Surrogate-model predictions

surrogate r²SCAN+rVV10 predicts that hexagonal Ti (0001) deposited on orthorhombic TaNi3 (001) has a work of separation per unit area of 5.2 J m⁻².
surrogate r²SCAN+rVV10 predicts that cubic TiRu (111) deposited on orthorhombic K2Se3 (110) (remark: this method failed a lab check: work of separation) has a work of separation per unit area of 2.6 J m⁻².
surrogate r²SCAN+rVV10 predicts that cubic NiAl (110) deposited on tetragonal RbAlF4 (111) (remark: this method failed a lab check: work of separation) has a work of separation per unit area of 0.4 J m⁻².
surrogate r²SCAN+rVV10 predicts that InSe (0001) [P6_3/mmc] deposited on rhombohedral RbYS2 (0001) has a work of separation per unit area of 0.2 J m⁻².
surrogate r²SCAN+rVV10 predicts that Fm-3m Pt(100) on I-42d AgGaSe2(101) (remark: this method failed a lab check: work of separation) has a work of separation per unit area of 2.2 J m⁻².
surrogate r²SCAN+rVV10 predicts that cubic NiMnSb (111) deposited on cubic SrO (100) (remark: this method failed a lab check: work of separation) has a work of separation per unit area of 1.4 J m⁻².
surrogate r²SCAN+rVV10 predicts that trigonal SrMg2As2 (0001) deposited on tetragonal CaHCl (001) has a work of separation per unit area of 0.3 J m⁻².
surrogate r²SCAN+rVV10 gives hexagonal TaSi2 (10-11) deposited on paraelectric BaAl2O4 (0001) (remark: this method failed a lab check: work of separation) a work of separation per unit area of 1.3 J m⁻².
surrogate r²SCAN+rVV10 gives Pm-3m Fe4N(100) on P42/n Nb3Si(100) a work of separation per unit area of 4.7 J m⁻².
surrogate r²SCAN+rVV10 gives hexagonal CaAgAs (10-10) deposited on tetragonal LuVO4 (100) a work of separation per unit area of 0.8 J m⁻².
surrogate r²SCAN+rVV10 gives antifluorite Ir2P (111) deposited on rhombohedral RbDyO2 (10-11) (remark: this method failed a lab check: work of separation) a work of separation per unit area of 0.6 J m⁻².
surrogate r²SCAN+rVV10 gives rhombohedral Ba2NF (0001) deposited on orthorhombic Sr2PdO3 (001) a work of separation per unit area of 0.6 J m⁻².